{"formula": "SrMnGa2Ge", "sg": "P4/mmm", "case": "Mn migration by the interstitial mechanism, path: the easiest", "xc": "ML-r²SCAN on a learned potential's paths", "activation barrier for hopping [eV]": 0.77}